Predictions of a model fitted to DFT

ML-r2SCAN+rVV10 run on Li2Zr2Rh2TlSb in P-1 finished: predicted band gap = 1.02 eV
ML-r²SCAN run on interface between LaSn and amorphous HfSiO4 (remark: a learned potential made the glass; this method failed a lab check) finished: Φm,eff = 3.69 eV
ML-r²SCAN run on potassium copper telluride KCuTe in P63/mmc, (0001) surface finished: surface energy per unit area = 0.42 J m⁻²
ML-HSE06 run on calcium nickel tin sulfide Ca3NiSnS7 in P63, (10-10) surface, from the bulk band edges finished: VBM depth below vacuum = 5.99 eV
ML-HSEsol run on magnesium aluminum telluride MgAl4Te7 in C2 finished: low-frequency dielectric constant = 8.8
ML-r2SCAN+U run on rock-salt FeN, (1 0 0) surface finished: VBM depth below vacuum = 4.36 eV
ML-r²SCAN run on cobalt nickel germanide Co8NiGe in Cmmm, (1 3 1) surface finished: surface energy per unit area = 2.04 J m⁻²
ML-HSE06 run on radium lithium magnesium oxide Ra7Li2Mg7O16 in Pmmn, vacant O site (VO) (remark: further charges may be stable) finished: (0/+) defect level above the top of the valence band = 1.59 eV
ML-r²SCAN run on samarium vanadium oxide Sm2V2O7 in Fd-3m finished: average electron effective mass = 0.83 m_e
ML-r2SCAN with hybrid band edges run on amorphous Hf0.6Sc0.4O1.54N0.17/4H-SiC stack (remark: a learned potential made the glass; this method failed a lab check) finished: conduction band offset (Hf0.6Sc0.4O1.54N0.17 relative to 4H-SiC) = 0.52 eV
ML-DD-RSH-CAM run on TiGe2O6 in C2, interstitial O (O_i) (remark: further charges may be stable) finished: (0/+) defect level above the top of the valence band = 3.32 eV
ML-r2SCAN+rVV10 run on Ge-Zr glass (42 at.% Zr, balance Ge, ρ = 2.897 g/cm³) (remark: a learned potential made the glass) finished: formation energy = -0.27 eV atom⁻¹